Surrogate-model predictions

{"formula": "ScAl3 (111) deposited on NbIr3 (111)", "xc": "surrogate r²SCAN+rVV10", "interface separation energy [J m-2]": 4.99}
{"formula": "cubic La (100) deposited on hexagonal ZnS (10-10) [4H polytype]", "xc": "surrogate r²SCAN+rVV10", "remark": "this method failed a lab check: work of separation", "interface separation energy [J m-2]": 2.07}
{"formula": "Pm-3m ThRh3(100) on I-42d CdGeAs2(110)", "xc": "surrogate r²SCAN+rVV10", "remark": "this method failed a lab check: work of separation", "interface separation energy [J m-2]": 3.66}
{"formula": "PtCoO2 (11-20) deposited on AuSn4 (001)", "xc": "surrogate r²SCAN+rVV10", "interface separation energy [J m-2]": 1.77}
{"formula": "Pb (001) bonded to antifluorite-type Na2O (111)", "xc": "surrogate r²SCAN+rVV10", "remark": "this method failed a lab check: a work of adhesion's change between two substrates", "work of interfacial separation per unit area [J m-2]": 0.4}
{"formula": "HoRh (111) deposited on FePd (101)", "xc": "surrogate r²SCAN+rVV10", "interface separation energy [J m-2]": 3.34}
{"formula": "Ta3B2 (100) deposited on Ti9Se2 (010)", "xc": "surrogate r²SCAN+rVV10", "interface separation energy [J m-2]": 3}
{"formula": "P6222 NbGe2(0001) on R-3c InF3(01-12)", "xc": "surrogate r²SCAN+rVV10", "remark": "this method failed a lab check: work of separation", "interface separation energy [J m-2]": 1.38}
{"formula": "MgTi2O5 (110) deposited on Sr3SiO (010)", "xc": "surrogate r²SCAN+rVV10", "interface separation energy [J m-2]": 1.48}
{"formula": "Fe (100) deposited on Fe3Al (110)", "xc": "surrogate r²SCAN+rVV10", "interface separation energy [J m-2]": 4.65}
{"formula": "I4/mmm NbPd3(001) on I4/mmm Pa(110)", "xc": "surrogate r²SCAN+rVV10", "interface separation energy [J m-2]": 4.33}
{"formula": "P6322 Ni3N(11-21) on C2/m As2Te3(001)", "xc": "surrogate r²SCAN+rVV10", "remark": "this method failed a lab check: work of separation", "interface separation energy [J m-2]": 1.88}
{"formula": "F-43m AlSb(110) on R-3 Ba2BiSbO6(10-14)", "xc": "surrogate r²SCAN+rVV10", "interface separation energy [J m-2]": 1.14}
{"formula": "MnGa (001) deposited on MoB2 (10-14)", "xc": "surrogate r²SCAN+rVV10", "interface separation energy [J m-2]": 4.23}
{"formula": "Pnma IrGe(011) on P63/mmc YCuO2(10-10)", "xc": "surrogate r²SCAN+rVV10", "remark": "this method failed a lab check: work of separation", "interface separation energy [J m-2]": 1.23}
{"formula": "NiSb2 (101) deposited on Zn (0001)", "xc": "surrogate r²SCAN+rVV10", "interface separation energy [J m-2]": 1.06}
{"formula": "GaAs (110) deposited on BaMoO4 (001)", "xc": "surrogate r²SCAN+rVV10", "interface separation energy [J m-2]": 0.56}
{"formula": "tetragonal YSi2 (103) deposited on LuS (100)", "xc": "surrogate r²SCAN+rVV10", "interface separation energy [J m-2]": 1.39}
{"formula": "CuRhO2 (01-12) deposited on NaRhO2 (10-14)", "xc": "surrogate r²SCAN+rVV10", "interface separation energy [J m-2]": 2.55}
{"formula": "PtGe2 (110) deposited on Tl (10-10)", "xc": "surrogate r²SCAN+rVV10", "interface separation energy [J m-2]": 1.02}
{"formula": "Fm-3m GeTe(100) on I-4 Cu2ZnGeTe4(001)", "xc": "surrogate r²SCAN+rVV10", "interface separation energy [J m-2]": 0.77}
{"formula": "Fd-3m LaRu2(110) on Im-3m Ta(110)", "xc": "surrogate r²SCAN+rVV10", "interface separation energy [J m-2]": 4.53}
{"formula": "body-centered cubic W (110) deposited on Cu2ZnGeSe4 (101)", "xc": "surrogate r²SCAN+rVV10", "remark": "this method failed a lab check: work of separation", "interface separation energy [J m-2]": 2.72}
{"formula": "Na2Te (110) deposited on tetragonal BaTiO3 (110)", "xc": "surrogate r²SCAN+rVV10", "interface separation energy [J m-2]": 0.93}